Q: What does ML-r²SCAN+rVV10 shifted to the HSE06 gap give for C6H7BrINO4 [P-1]?
A: The refractive index at 589 nm is 1.86.

Q: What does ML-r²SCAN+rVV10 shifted to the HSE06 gap give for C6H9N3O2 [P2_1]?
A: The refractive index at 589 nm is 1.70.

Task: estimate the ML-r²SCAN+rVV10 shifted to the HSE06 gap result for C18H38N4O8 [P-1].
Answer: refractive index at 589 nm 1.59

Q: What does ML-r²SCAN+rVV10 shifted to the HSE06 gap give for Ca3GeTe4 [R3m]?
A: The refractive index at 589 nm is 3.76.

Q: What does ML-r²SCAN shifted to the HSE06 gap give for Na3Ce2LaSe6 [C2/m]?
A: The refractive index at 589 nm is 2.21.

Q: What does ML-r²SCAN+rVV10 shifted to the HSE06 gap give for C7H7IO [Pca21]?
A: The refractive index at 589 nm is 1.87.

Task: estimate the ML-r²SCAN+U shifted to the HSE06 gap result for titanium sesquisulfate [R-3].
Answer: refractive index at 589 nm 1.74

Q: What does an ML model of an independent-particle absorption spectrum (r²SCAN, shifted to HSE06's gap) give for Hg2TiO4 [C2/c]?
A: The refractive index at 589 nm is 2.49.

Task: estimate the ML-r²SCAN+rVV10 shifted to the HSE06 gap result for O28H40N2 [P-1].
Answer: refractive index at 589 nm 1.51

Q: What does ML-r²SCAN shifted to the HSE06 gap give for FeIn2Se3S [P1]?
A: The refractive index at 589 nm is 2.68.

Q: What does ML-r²SCAN shifted to the HSE06 gap give for Nd2Se3 [Pnma]?
A: The refractive index at 589 nm is 3.19.

Task: estimate the ML-r²SCAN+rVV10 shifted to the HSE06 gap result for C10H4Fe2O7Mo [Pc].
Answer: refractive index at 589 nm 2.02

Q: What does ML-r²SCAN+U shifted to the HSE06 gap give for CaNiMoO(TaO4)2 [Pnma]?
A: The refractive index at 589 nm is 2.44.

Q: What does ML-r²SCAN+rVV10 shifted to the HSE06 gap give for K3Rb3Pa2Se8 [Cmmm]?
A: The refractive index at 589 nm is 2.37.

Task: estimate the ML-r²SCAN shifted to the HSE06 gap result for LiSr2MnH6 [Fm-3m].
Answer: refractive index at 589 nm 2.15

Task: estimate the ML-r²SCAN shifted to the HSE06 gap result for Cs8Zn4Re4Si9Pb2 [Amm2].
Answer: refractive index at 589 nm 3.62

Q: What does ML-r²SCAN+rVV10 shifted to the HSE06 gap give for C14H19IN2 [P-1]?
A: The refractive index at 589 nm is 1.80.

Q: What does ML-r²SCAN shifted to the HSE06 gap give for K2ScCrS4 [P2/m]?
A: The refractive index at 589 nm is 2.55.

Q: What does ML-r²SCAN+rVV10 shifted to the HSE06 gap give for Li2PaBr4Cl2 [C2/m]?
A: The refractive index at 589 nm is 1.78.

Q: What does ML-r²SCAN+U shifted to the HSE06 gap give for Zn3Mn3O4(AlO3)2 [P1]?
A: The refractive index at 589 nm is 2.21.

Q: What does ML-r²SCAN shifted to the HSE06 gap give for Fr2CdH5 [R3m]?
A: The refractive index at 589 nm is 1.92.

Q: What does ML-r²SCAN+U shifted to the HSE06 gap give for K3TmF6 [Fm-3m]?
A: The refractive index at 589 nm is 1.37.

Q: What does ML-r²SCAN+rVV10 shifted to the HSE06 gap give for KLaMgBr6 [P-31c]?
A: The refractive index at 589 nm is 1.76.

Q: What does ML-r²SCAN shifted to the HSE06 gap give for BeAl2SnP4 [Pm]?
A: The refractive index at 589 nm is 3.17.